Estimates, from a fitted model

ML-estimated energy gap [electronvolts]:
Cs$_{5}$Cu$_{2}$BiN$_{12}$O$_{24}$, 2.3
Sr$_{2}$NdSbO$_{6}$, 4.0
TlSnF$_{3}$ (space group Cmcm, orthorhombic), 3.9
LiCd$_{2}$GaTe$_{4}$, 1.8
HgS$_{0.7}$Se$_{0.3}$, 0.69
PbMg$_{0.1}$Nb$_{0.9}$O$_{3}$, 3.4
BSbPd, 0.9
MnO$_{4}$Sn$_{2}$, 2.3
CsBiSe$_{0.16}$S$_{1.84}$ (space group R$\bar{3}$m, rhombohedral), 1.2
Li$_{2}$CsSb, 1.4
Hf$_{0.23}$Ti$_{0.77}$Se$_{2}$, 0.10
GeO1.6S0.4, 4.5
AgGa$_{0.04}$In$_{0.96}$Te$_{2}$, 1.0
BaMg$_{2}$As$_{2}$, 1.5
Ce$_{0.1}$Sm$_{0.9}$AgSe$_{2}$, 1.5
Ba$_{2}$CaSe$_{0.85}$S$_{0.15}$O$_{6}$, 3.9
AgNd3SiSe7, 2.1
Pr$_{1.97}$Nd$_{0.03}$BaS$_{5}$Co, 1.4
Na$_{0.04}$K$_{0.96}$NO$_{3}$, 4.3
FeBi(SO$_{3}$)$_{3}$, 2.6
Rb$_{3}$Ag$_{4}$B$_{7}$O$_{14}$, 3.3
K$_{2}$Na$_{2}$Y$_{2}$Te$_{5}$, 1.9
Eu2Cd2Sn3S10, 1.8
CsKZrTe$_{2.95}$Se$_{0.05}$, 1.1